Calculated results with some random noise added

GaAs, diffusion of the Te_As-V_As complex, charge state +2 by approximate r2SCAN (remark: The guest and the vacancy have formal charges of one sign, so they may repel, and be kept together only by the definition; The lowest form's or the saddle's largest moves, in the smaller cell and then in HSE06, add up to over 0.8 Å, so HSE06's value is less sure) → three-dimensional migration energy 2.79 eV